Predictions of a model fitted to DFT for real and hypothetical materials (not first-principles results).

| Crystal | Symmetry | Functional | Vibrational energy at 0 K [meV atom⁻¹] |
|---|---|---|---|
| monoclinic CuTi4Ir8 | C2/m | ML-r²SCAN | 31.0 |
| orthorhombic YFe3Si4Ag4Pd3 | Immm | ML-r²SCAN | 32.8 |
| tetragonal ZrZn12 | I4/mmm | ML-r²SCAN | 26.5 |
| monoclinic MoO(As2O7) | C2/m | ML-r²SCAN+rVV10 | 80 |
| CoB4 | Pnnm | ML-r²SCAN | 104 |
| hexagonal MoBO3 | P6_3/m | ML-r²SCAN+U | 101 |
| orthorhombic Cs3Ba2PaS6 | Fmmm | ML-r²SCAN+rVV10 | 24.9 |
| CaZn2S3 | P-1 | ML-r²SCAN | 36.3 |